Estimates, from a fitted model

Columns: ML-estimated Debye temperature Θ_D [K]; ML-estimated bulk modulus B [GPa]
SmBr$_{2}$ | 160, 21.5
Sr$_{0.42}$Pd$_{4}$Yb$_{10.04}$Sn$_{1.96}$ | 160, 49.0
Cu0.95Co0.05 | 350, 144
Ga$_{20}$Sn$_{4}$Se | 240, 57
TlC$_{6}$O$_{7}$F$_{3}$Na$_{2}$ | 260, 21.4
RhTbSi$_{3}$ | 380, 127
Cr$_{2}$NC | 760, 289
Rb2Ga2Y6In13 | 210, 49.2
Mg$_{1.98}$Li$_{0.02}$Ge$_{0.87}$Sn$_{0.13}$ | 460, 52
Ce2P3Ge5 | 330, 81
FeO$_{14}$S$_{2}$Tb$_{2}$Te$_{2}$ | 340, 55
RhAsP | 490, 167
LiPd$_{1.96}$O$_{0.04}$Si | 290, 141
Nb$_{1.6}$Ru$_{0.4}$ | 360, 211
Te$_{0.75}$Hg$_{0.25}$ | 140, 25.7
cubic Pt$_{3}$Mg$_{4}$La$_{3}$ (I$\bar{4}$3d) | 200, 68
SrAl$_{0.23}$GeGa$_{0.77}$ | 270, 51
AlZn | 350, 78
TiW$_{2}$O$_{8}$ | 340, 79
cubic Mg$_{0.98}$Li$_{0.02}$O (Fm$\bar{3}$m) | 940, 161
TaSiMo | 420, 235
GaP$_{0.29}$Sb$_{0.71}$ | 310, 66
Bi$_{2}$Te$_{2.9}$S$_{0.1}$ | 160, 35.0
LaIrGa4Ge2 (P4/mmm) | 290, 101